formula & space group & method & estimated bandgap [eV] \\
\hline
Zn2Cr2O7 & Cm & ML-DFT-HSE06 & 2.0 \\
LuSc3O6 & C2/c & ML-DFT-HSE06 & 5.5 \\
orthorhombic Ba5 Ni3 & No. 62 & ML-DFT-HSE06 & 0.0 \\
AgInSnS4 & P4122 & ML-G0W0 with spin-orbit coupling & 1.6 \\
monoclinic Au2 Ca1 Ir2 La2 O11 & No. 12 & ML-DFT-HSE06 & 1.0 \\
orthorhombic As1 Cl1 O1 & No. 33 & ML-DFT-HSE06 & 4.7 \\
orthorhombic Bi1 Ca2 Fe1 S5 & No. 62 & ML-DFT-HSE06 & 2.1 \\
Mn3Cu5 & Cc & ML-GW (G0W0 from HSE06) & 0.8 \\
tetragonal Ir2 Ni1 O10 S2 & No. 129 & ML-DFT-HSE06 & 1.6 \\
V2GeS3O15 & Cm & ML-DFT-HSE06 & 2.9 \\
triclinic Hf1 La3 O12 Sr1 Y3 & No. 1 & ML-DFT-HSE06 & 6.0 \\
cubic H1 K3 Te1 & No. 221 & ML-DFT-HSE06 & 3.8 \\